# Output of a DFT surrogate for materials that may not exist

We ran ML-DFT-HSE06 on Ni₂S₄Si (space group C2/m) and found that its ion-clamped dielectric constant is 9.5.
When Mg₂O₁₁Sn₃VZr (space group P2/m) is calculated with ML-DFT-r2SCAN, the ion-clamped dielectric constant is 4.62.
When AlAs₂P₉Si₄Sr₇ (space group C2/c) is calculated with ML-DFT-r2SCAN, the ion-clamped dielectric constant is 7.97.
When AsScSe₃ (space group C2/c) is calculated with ML-DFT-r2SCAN, the electronic contribution to the dielectric constant from r2SCAN is 9.2.
When GaTaO4 (space group P2/c) is calculated with ML-HSE06, on the structure from r²SCAN, the HSE06 electronic dielectric constant is 4.35.
When RbS₂Sb (space group Cc) is calculated with ML-DFT-r2SCAN, the electronic contribution to the dielectric constant from r2SCAN is 4.77.
We ran ML-DFT-r2SCAN on IScTe (space group F4̄3m) and found that its ion-clamped dielectric constant is 7.22.
We ran ML-r²SCAN+U and HSE06 on Ba₂CoMoO₆ (space group C2/m) and found that its ion-clamped dielectric constant is 4.89.